# Surrogate-model predictions for real and hypothetical materials

With ML-r²SCAN+D3, we obtain for amorphous Se44Ga11Si5S40 (remark: a learned potential made the glass) an energy of formation of -0.19 eV atom⁻¹.
With ML-r2SCAN, we obtain for Be₂CdO₃ (space group P4₂/mnm, #136) an incompressibility of 173 GPa.
With ML-r2SCAN, we obtain for RbNaTlBiF₆ (space group F-43m, #216) (remark: without LO-TO splitting) an ω_max(Γ) of 440 1/cm.
Calculations on BiI₂Cl (space group Pbcm, #57) with ML-HSE06 yield an estimated energy band gap of 2.80 eV.
Calculations on F_Se in AgBiSe₂ (space group R-3m, #166) with ML-HSE06 (remark: further charges may be stable) yield a donor level (+/0) above E_v of 0.71 eV.
Calculations on monolayer PtSe2 on Sn(101) with ML-r²SCAN+rVV10 with HSE06 band edges (remark: this method failed a lab check) yield a Schottky barrier height for electrons of 0.73 eV.
Calculations on a RhSn contact to BAs(001) with ML-r²SCAN with HSE06 band edges (remark: this method failed a lab check) yield a Schottky barrier height for electrons of 1.45 eV.
Calculations on amorphous Bi80Te17Ag3 oxide with ML-r²SCAN+rVV10 (remark: a learned potential made the glass) yield a formation energy E_f of -1.25 eV atom⁻¹.
Calculations on amorphous Ag₀.₅₆In₀.₁As₀.₃₄ with ML-r²SCAN+rVV10 (remark: a learned potential made the glass) yield a Young modulus of 48.0 GPa.
With ML-r²SCAN with hybrid band edges, we obtain for the Si₃Ge–a-SiO₂ interface (remark: a learned potential made the glass; this method failed a lab check) a conduction-band offset ΔE_c (insulator minus the semiconductor) of 3.44 eV.
With ML-r²SCAN+rVV10, we obtain for amorphous In₀.₅₂Hf₀.₃₂Zn₀.₁₆O₁.₅₈ (remark: a learned potential made the glass) a Young modulus of 115 GPa.
With ML-r²SCAN+rVV10, we obtain for the MoC(10−11)/Ag(111) interface (remark: this method failed a lab check) an interfacial cleavage energy of 2.33 J/m^2.
With ML-PBEsol + spin-orbit coupling, we obtain for La₄Ag₃Zn (space group P4/mmm, #123) an intrinsic resistivity at 300 K of 55 uOhm cm.
Calculations on amorphous Ti₀.₃₅Te₀.₃₁Zn₀.₂₁W₀.₁₃O₁.₉₂ with ML-r2SCAN (remark: a learned potential made the glass) yield a static relative permittivity ε_r of 20.9.
With ML-r2SCAN, we obtain for the (10-10) Zr₃Pd₃BeSi₂ surface (space group P-62m, #189) an electron work function of 3.85 eV.
Calculations on the (10-14) Li₄Eu₃Sn₄ surface (space group P-3m1, #164) with ML-r2SCAN yield a H adsorption energy (r2SCAN) of -0.56 eV.
With ML-r2SCAN, we obtain for the (0001) surface of Pt2Ag (space group P-3m1) an electron work function of 5.50 eV.
With ML-r²SCAN+rVV10, we obtain for the (11-20) SrAuTe surface (space group P6₃/mmc, #194) a surface energy of 0.62 J/m^2.
Calculations on BaCa₂(PO₄)₂ (space group R-3m, #166) with ML-r2SCAN yield an effective mass of electrons of 1.86 mₑ.
With ML-HSE06, we obtain for the (100) Cd₂Mn₃O₈ surface (space group C2/m, #12) (from the bulk band edges) an E_vac − E_VBM of 6.00 eV.
With ML-r2SCAN, we obtain for the (0001) CaGeSeO₆ surface (space group P-31c, #163) a surface energy of 1.02 J/m^2.
Calculations on Cmcm YSi(010) on R-3m B6As(01-12) with ML-r²SCAN+rVV10 with HSE06 band edges (remark: this method failed a lab check) yield a Schottky barrier height for electrons of 1.40 eV.
Calculations on monolayer WSSe (S side down) supported on Ru(10-11) with ML-r²SCAN+rVV10 yield a work of adhesion W_adh for rigid separation of 1.58 J/m^2.
With ML-r2SCAN, we obtain for CuGe₂P₃ (space group Imm2, #44) (remark: without LO-TO splitting) an ω_max(Γ) of 425 1/cm.